These calculated values have been blurred a little, so none is exact.

For interstitial aluminum diffusion in rutile GeO2 (3+ charge state), we find the approximate r2SCAN upper bound on the migration barrier (in all three dimensions) to be about 1.70 eV.
The predicted electron barrier for a film of NbN on CdZnTe2 (001) (remark: this method failed a lab check: a barrier's change between two contacts on one III–V crystal; this method failed a lab check: a barrier's change between two nitrides or other such compounds on Si or Ge), using approximate r2SCAN with HSE06 band edges, is 0.82 eV.
The segregation energy (from the interior of GaN) for H as an interstitial at the interface of In0.25Ga0.75N on GaN(0001) (0.95×10¹⁴ per cm²), according to approximate r2SCAN, is about -0.65 eV.
Checked the approximate r2SCAN+rVV10 with HSE06 band edges hole barrier from the lower sheet into the upper for In2Se3-tet/SnSb2Te4 bilayer (remark: this method failed a lab check: barrier for holes) and got 0.34 eV.
The approximate PBE0 functional places the metastable transition level above valence band (+3/+2) for carbon on the oxygen site (CO) in beta-Ga2O3 at about 2.41 eV.
For the germanium–hafnium complex (GeAl–HfAl) in wurtzite AlN, the transition level above valence band (0/-1) expected from approximate HSE06 is about 4.81 eV.
For the metastable transition level above valence band (+1/0) of the lanthanum–silicon complex (LaAl–SiAl) in α-Al2O3, approximate HSE06 yields about 7.7 eV.
For the transition level below conduction band (0/-1) of Si on Hf's site in HfZrO4 (Pc, an ordered alloy), approximate HSE06 yields about 0.75 eV.
In this work, the segregation energy (from the interior of GaAs) for Cd substituting for Ga or In at the In0.5Ga0.5P/GaAs(001) interface (areal density 1.56 × 10¹⁴ cm⁻²) at the approximate HSE06 level is -0.06 eV.
The unrelaxed work of separation for the Pt3Sn (111)/WSi2N4 monolayer contact, according to approximate r2SCAN+rVV10, is about 0.7 J/m².
Using approximate r2SCAN, we find that the lowest energy found relative to the nearest pair (charge 0, 4.9 Å apart) for the tin–zinc complex (SnIn–ZnGa) in monoclinic ZnGaInO4 (P2/m, ordered alloy structure) is 0.19 eV.
Entry for In substituting for Si in plane 4 (site 1, 4 Si neighbors) at the a-Pt0.50Si0.50/Si interface, sample 1: approximate r2SCAN (VASP, relaxed, k points: 4, spin orbit: False) shift of the electron barrier = about -0.1 eV.
According to approximate r2SCAN (VASP, on a learned potential's structure, cutoff ev: 450, mesh ang: 32, semicore: True), the segregation energy per defect for a Σ13(510) GB in W containing an interstitial Si impurity in cavity 3 equals about 0.0 eV.
Approximate HSE06 transition level above valence band (+4/+2) for the carbon–magnesium complex (CN–MgGa) in wurtzite GaN (P63mc): 0.71 eV.
The predicted binding energy (positive if they attract) (between neutral defects) for Hf on Zr's site next to Ta on Zr's site in monoclinic ZrO2 (P21/c), using approximate HSE06, is 0.3 eV.
[approximate HSE06] The binding energy (positive if they attract) (between neutral defects) for the magnesium–oxygen complex (Mg_{Si}–O_{i}) in β-Si3N4 (P63/m) (remark: Mg_Si–O_i(0) can rearrange into a lower defect; Mg_Si–O_i can rearrange into a lower defect) is about 1.05 eV.
